Surrogate-model predictions

wurtzite ZnO, Ca–Li defect pair (Ca$_{\mathrm{Zn}}$–Li$_{\mathrm{Zn}}$) by ML-HSE (remark: shallow levels aren't counted) -> charge-state transition level (0/−1) referenced to the VBM 0.29 eV
α-BeO, Ga–O defect pair (Ga$_{\mathrm{Be}}$–O$_{\mathrm{Be}}$) by ML-estimated HSE (remark: shallow levels aren't counted) -> charge-state transition level (0/−1) referenced to the VBM 5.06 eV
zinc-blende GaAs [F-43m], F on As's site next to interstitial vanadium (V, which isn't a vacancy) by ML-HSE (remark: shallow levels aren't counted) -> charge-state transition level (0/−1) referenced to the VBM 1.15 eV
ordered Hf$_{0.5}$Zr$_{0.5}$O$_{2}$ [Pc, No. 7], Ag–vacancy defect pair (Ag$_{\mathrm{Zr}}$–V$_{\mathrm{Hf}}$), an ordered alloy by surrogate HSE (remark: shallow levels aren't counted) -> charge-state transition level (−6/−7) referenced to the VBM 2.56 eV
antiferrodistortive SrTiO$_{3}$, Be–Cl defect pair (Be$_{\mathrm{Sr}}$–Cl$_{\mathrm{i}}$) by ML-estimated HSE (remark: shallow levels aren't counted) -> charge-state transition level (+2/+1) referenced to the VBM 0.53 eV
Si$_{2}$N$_{2}$O [Cmc2$_{1}$, No. 36], Ca–vacancy defect pair (Ca$_{\mathrm{Si}}$–V$_{\mathrm{Si}}$) by ML-predicted HSE (remark: shallow levels aren't counted) -> charge-state transition level (+1/0) referenced to the VBM 0.94 eV
4H-SiC [P63mc], Ag on C's site next to interstitial F by estimated HSE (remark: shallow levels aren't counted) -> charge-state transition level (+1/0) referenced to the VBM 1.07 eV
2H-WSe2 [P63/mmc], F on Se's site next to Li on W's site by ML-HSE (remark: shallow levels aren't counted) -> charge-state transition level (−1/−2) referenced to the VBM 0.8 eV
wurtzite GaN [P63mc], F on N's site next to interstitial Cr by ML-predicted HSE (remark: shallow levels aren't counted) -> charge-state transition level (+4/+3) referenced to the VBM 0.77 eV
zinc-blende CdTe [F-43m], Sn on Cd's site next to interstitial K by ML-predicted HSE (remark: shallow levels aren't counted) -> charge-state transition level (+3/+1) referenced to the VBM 0.52 eV
zinc blende Si$_{0.5}$Ge$_{0.5}$ [F$\bar{4}$3m, No. 216], La–O defect pair (La$_{\mathrm{Ge}}$–O$_{\mathrm{i}}$), an ordered alloy by ML-HSE (remark: shallow levels aren't counted) -> charge-state transition level (+1/0) referenced to the VBM 0.6 eV
2H-MoS2 [P63/mmc], Cu on Mo's site next to Sr on Mo's site by ML-predicted HSE (remark: shallow levels aren't counted) -> charge-state transition level (0/−1) referenced to the VBM 0.23 eV